Q: What does ML-DFT (r2SCAN) give for β-barium tetraborate?
A: The ε_elec from r2SCAN is 3.12.

Task: estimate the ML-DFT (r2SCAN) result for SbMnAs4B3 (Cm).
Answer: ε_elec from r2SCAN 14.8

Q: What does ML-DFT (r2SCAN) give for B2CdHfO6 (R-3, #148)?
A: The electronic part of the relative permittivity (εel) is 3.52.

Task: estimate the ML-DFT (r2SCAN) result for AgAl3As2Se2 (P-4m2, #115).
Answer: ε_elec from r2SCAN 7.06

Q: What does ML-hybrid DFT (HSE06) give for BiBr6PbRb (P-31c, #163)?
A: The electronic part of the relative permittivity (εel) is 3.62.

Q: What does ML-DFT (r2SCAN) give for KLu5Se8 (C2/m, #12)?
A: The ε_elec from r2SCAN is 5.95.

Q: What does ML-DFT (r2SCAN) give for BrLaN (P4/nmm, #129)?
A: The electronic part of the relative permittivity (εel) is 5.34.

Q: What does ML-hybrid DFT (HSE06) give for Ag2CrFSe2 (P-3m1, #164)?
A: The electronic part of the relative permittivity (εel) is 9.3.

Task: estimate the ML-hybrid DFT (HSE06) result for AsNaS5Sn3 (Fddd, #70).
Answer: electronic part of the relative permittivity (εel) 11.4

Q: What does ML-r2SCAN and r2SCAN+rVV10 give for O13S5Tm2 (P-1, #2)?
A: The electronic part of the relative permittivity (εel) is 3.03.

Q: What does ML-hybrid DFT (HSE06) give for CaSrMnO4 (I4mm)?
A: The electronic part of the relative permittivity (εel) is 5.11.

Q: What does ML-DFT (r2SCAN) give for ytterbium dibromide (P-1, #2)?
A: The ε_elec from r2SCAN is 3.97.